Estimates, from a fitted model

# ML-estimated formation enthalpy [eV/atom]; ML-estimated shear modulus [GPa]
Pt(OH)2, -0.73 26.8
Zr3Ca, -0.02 30.7
IMn, -0.51 11.1
TlCuAs2, -0.01 23.7
AsCl$_3$S (Pna2$_1$, no. 33), -0.54 5.1
AgCOP, -0.38 10.2
Rb4LiTe2Cl13, -1.47 7.6
SnTi, -0.43 52
Nb$_2$SiV, -0.45 93
HfGa$_{1.77}$Zn$_{1.23}$, -0.44 68
Bi$_3$Gd$_5$, -0.93 29.1
SrZn2Ge2S7, -1.00 21.0
Li6Gd4Se3O18, -2.39 54
INdS, -2.11 16.3
GaNi$_2$Sn, -0.33 39.8
HBrO3, -0.25 11.4